# Output of a DFT surrogate for possibly hypothetical materials (not simulated directly)

Task: estimate the ML-DFT (r2SCAN) result for Ba2ZnSi2S7 in No. 15.
Answer: phonon free energy at 200 K 22 meV/atom

Q: What does ML-DFT (r2SCAN) give for Ba2CaSn2BiO12 in No. 164?
A: The phonon free energy at 200 K is 43 meV/atom.

Q: What does ML-DFT (r2SCAN) give for Zr2HfSb in No. 225?
A: The phonon free energy at 200 K is -7 meV/atom.

Task: estimate the ML-r²SCAN+rVV10 result for Tm2SnTe4 in No. 12.
Answer: phonon free energy at 200 K -25 meV/atom

Task: estimate the ML-r²SCAN+rVV10 result for SnSbS2Cl in No. 11.
Answer: phonon free energy at 200 K -3 meV/atom

Task: estimate the ML-DFT (r2SCAN) result for La3InO6 in No. 36.
Answer: phonon free energy at 200 K 35 meV/atom

Task: estimate the ML-r²SCAN+U result for Zn2Mn3O8 in No. 12.
Answer: phonon free energy at 200 K 68 meV/atom

Q: What does ML-DFT (r2SCAN) give for LuBi3Sb4O16 in Cmcm?
A: The phonon free energy at 200 K is 51 meV/atom.

Q: What does ML-r²SCAN+U give for Mg2FeGaAl2O8 in No. 20?
A: The phonon free energy at 200 K is 74 meV/atom.

Q: What does ML-DFT (r2SCAN) give for RhZnO in P21/c?
A: The phonon free energy at 200 K is 31 meV/atom.

Task: estimate the ML-r²SCAN+rVV10 result for BaCa2P2 in No. 164.
Answer: phonon free energy at 200 K 8 meV/atom

Q: What does ML-r²SCAN+rVV10 give for CaMnBr2Cl2 in No. 1?
A: The phonon free energy at 200 K is -5 meV/atom.

Task: estimate the ML-r²SCAN+rVV10 result for BaCaAg2As2 in No. 164.
Answer: phonon free energy at 200 K -13 meV/atom

Q: What does ML-r²SCAN+rVV10 give for Ac3Au3Bi4 in No. 220?
A: The phonon free energy at 200 K is -32 meV/atom.

Task: estimate the ML-DFT (r2SCAN) result for Gd3GaO6 in No. 156.
Answer: phonon free energy at 200 K 45 meV/atom

Q: What does ML-DFT (r2SCAN) give for PbBi2Pt2O9 in No. 36?
A: The phonon free energy at 200 K is 47 meV/atom.

Q: What does ML-r²SCAN+U give for cesium hexafluoromanganate(IV) (Cs2MnF6) in No. 186?
A: The phonon free energy at 200 K is 22 meV/atom.

Q: What does ML-r²SCAN+rVV10 give for YPo3 in No. 63?
A: The phonon free energy at 200 K is -29 meV/atom.

Q: What does ML-DFT (r2SCAN) give for BaSrCa3Zn3Ir2O12 in No. 5?
A: The phonon free energy at 200 K is 41 meV/atom.

Q: What does ML-DFT (r2SCAN) give for In2UO6 in No. 215?
A: The phonon free energy at 200 K is 46 meV/atom.

Q: What does ML-r²SCAN+rVV10 give for CaCdSe2 in No. 115?
A: The phonon free energy at 200 K is -10 meV/atom.

Task: estimate the ML-DFT (r2SCAN) result for WTe3O12 in No. 3.
Answer: phonon free energy at 200 K 68 meV/atom

Q: What does ML-r²SCAN+rVV10 give for CaAl2Te4 in P4/nbm?
A: The phonon free energy at 200 K is -3 meV/atom.

Task: estimate the ML-r²SCAN+rVV10 result for Cs3BS3 in P21/c.
Answer: phonon free energy at 200 K 0 meV/atom

Task: estimate the ML-r²SCAN+rVV10 result for C16H10Br2O3 in No. 2.
Answer: phonon free energy at 200 K 183 meV/atom

Task: estimate the ML-r²SCAN+rVV10 result for ordered MgTe0.75S0.25 in No. 31.
Answer: phonon free energy at 200 K 7 meV/atom

Q: What does ML-r²SCAN+rVV10 give for RbInS2 in C2/c?
A: The phonon free energy at 200 K is -2 meV/atom.

Q: What does ML-DFT (r2SCAN) give for Li8Mo3As4WO24 in Immm?
A: The phonon free energy at 200 K is 68 meV/atom.

Task: estimate the ML-DFT (r2SCAN) result for RbIr2(AsO4)3 in No. 167.
Answer: phonon free energy at 200 K 60 meV/atom

Q: What does ML-DFT (r2SCAN) give for Na3VSeS3 in Cmc21?
A: The phonon free energy at 200 K is 10 meV/atom.

Task: estimate the ML-r²SCAN+U result for Sc7V9In2O28 in Im-3m.
Answer: phonon free energy at 200 K 58 meV/atom

Task: estimate the ML-DFT (r2SCAN) result for InAlCr4Se8 in No. 216.
Answer: phonon free energy at 200 K 9 meV/atom